{"compound": "orthorhombic In₃Ag₃Y", "space_group": "Pmmn", "method": "ML-DFT (r2SCAN)", "ωp [eV]": 4.31}
{"compound": "Y3Zn2Ge3", "space_group": "Cmcm", "method": "ML-DFT (r2SCAN)", "predicted Eg [eV]": 0.00}
{"compound": "amorphous SiO₂/HfO₂ stack with an oxide layer whose cations are 75% barium and 25% tin", "method": "ML-DFT (r2SCAN)", "remark": "a learned potential made the glass; this method failed a lab check; the HfO2 is largely crystalline", "threshold voltage shift ΔVth [V]": -1.099}
{"compound": "orthorhombic Zn₅Pr₆", "space_group": "Immm", "method": "ML-DFT (r2SCAN)", "modulus of rigidity [GPa]": 24.0}
{"compound": "hexagonal TaNaGeO₄", "space_group": "P6₃/mmc", "method": "ML-r2SCANh", "static relative permittivity": 19.5}
{"compound": "BeBi14Te15S7", "space_group": "R3", "method": "ML-r2SCAN+rVV10", "remark": "without LO-TO splitting", "ω_max(Γ) [cm^-1]": 436}
{"compound": "monoclinic Pt₇PdCu₂Zn₂", "space_group": "C2/m", "method": "ML-DFT (r2SCAN)", "ωp [eV]": 4.18}
{"compound": "amorphous As20Ge21S41Se18", "method": "ML-r2SCAN+D3", "remark": "a learned potential made the glass", "predicted Eg excluding tail states [eV]": 1.98}
{"compound": "GaP0.375Sb0.625/AlAs0.5P0.5 on InP(001)", "method": "ML-HSE06 + SOC", "remark": "this method failed a lab check", "hole barrier from GaP₀.₃₇₅Sb₀.₆₂₅ into AlAs₀.₅P₀.₅ [eV]": 0.93}
{"compound": "monoclinic lanthanum disilicate(111) slab", "space_group": "C2/m", "system": "from the bulk band edges", "method": "ML-hybrid DFT (HSE06)", "E_vac − E_VBM [eV]": 6.63}
{"compound": "hexagonal BeNbAs", "space_group": "P6₃/mmc", "method": "ML-DFT (r2SCAN)", "predicted Eg [eV]": 0.00}
{"compound": "K2Ag2SnGeBr12", "space_group": "P-31c", "method": "ML-hybrid DFT (HSE06)", "predicted Eg [eV]": 1.57}
{"compound": "a-Co₀.₆₁Nb₀.₁₈Y₀.₁₆B₀.₀₅", "method": "ML-DFT (r2SCAN)", "remark": "a learned potential made the glass; the modulus is about 15% above a fully relaxed glass's", "elastic modulus (E) [GPa]": 102}
{"compound": "amorphous Co50Zr27Fe23 oxide", "method": "ML-r2SCAN+rVV10", "remark": "a learned potential made the glass", "ΔE_form [eV/atom]": -2.44}
{"compound": "GaAs0.875P0.125/Ge on GaAs(110)", "method": "ML-HSE06 + SOC", "remark": "this method failed a lab check", "electron barrier from GaAs₀.₈₇₅P₀.₁₂₅ into Ge [eV]": -0.05}
{"compound": "Ti₃C₂Cl₂ contact to 1L h-BN", "method": "ML-r2SCAN+rVV10", "unrelaxed work of adhesion [J/m2]": 0.26}
{"compound": "orthorhombic lanthanum indate", "space_group": "Pnma", "system": "In vacancy defect, at the chemical potential limit most favorable to the defect", "method": "ML-r2SCAN with HSE06 band edges", "remark": "further charges may be stable", "formation energy (EF = Eg/2) [eV]": 2.28}
{"compound": "monoclinic CeAcNa₂Fr₂TeSe₄", "space_group": "P2/m", "method": "ML-r2SCAN+rVV10", "mh* [m0]": 30.6}
{"compound": "monoclinic Al₄SiGeO₁₀(133̄) slab", "space_group": "Cc", "method": "ML-DFT (r2SCAN)", "E_vac − E_VBM [eV]": 7.39}
{"compound": "hexagonal OsNbLa₉O₂₅", "space_group": "P6₃/m", "method": "ML-DFT (r2SCAN)", "modulus of rigidity [GPa]": 48.3}
{"compound": "orthorhombic Ti₂HfO(010) slab", "space_group": "Cmmm", "method": "ML-r2SCAN+rVV10", "work function [eV]": 3.92}
{"compound": "triclinic NpZnKSe₃", "space_group": "P1", "method": "ML-r2SCAN+rVV10", "modulus of rigidity [GPa]": 17.3}
{"compound": "monoclinic Al₄BaTe₇", "space_group": "Pc", "method": "ML-r2SCAN+rVV10", "electron band mass [m0]": 0.55}
{"compound": "Bi12Ga20O47Se", "space_group": "P1", "method": "ML-DD-RSH-CAM with r2SCAN's spin-orbit coupling", "predicted Eg [eV]": 3.88}
{"compound": "cubic Mo₁₂CuTi₂Eu₂S₂₀", "space_group": "Fd3̄m", "method": "ML-hybrid DFT (HSE06)", "predicted Eg [eV]": 0.13}
{"compound": "Ni2Ge", "space_group": "Pnma", "method": "ML-DFT (r2SCAN)", "electrical resistivity at 300 K [μΩ cm]": 21.1}
{"compound": "La4CuO7", "space_group": "C2/m", "system": "Cl on O's site, in the growth that favours it most", "method": "ML-r2SCAN with HSE06 band edges", "remark": "further charges may be stable", "formation energy (EF = Eg/2) [eV]": 1.88}
{"compound": "Re₃B/GaAs(110) Schottky junction", "method": "ML-DFT (r2SCAN)", "interfacial energy σ [J/m2]": 1.89}
{"compound": "monoclinic MgPo₄O₉", "space_group": "C2/c", "system": "Al atom occupying a Mg lattice site, at the chemical potential limit most favorable to the defect", "method": "ML-r2SCAN with HSE06 band edges", "remark": "further charges may be stable", "formation energy (EF = Eg/2) [eV]": 0.17}
{"compound": "orthorhombic Mn₈Ca₃SrAs₄P₄", "space_group": "Iba2", "method": "ML-DFT (r2SCAN)", "ε∞ (r2SCAN)": 11.5}
{"compound": "tetragonal RhIr₆Fe₈Cr₄(104) slab", "space_group": "P4/mmm", "method": "ML-DFT (r2SCAN)", "work function [eV]": 4.92}
{"compound": "tetragonal WCuSO₆", "space_group": "P4̄m2", "method": "ML-DFT (r2SCAN)", "remark": "without LO-TO splitting", "ω_max(Γ) [cm^-1]": 1100}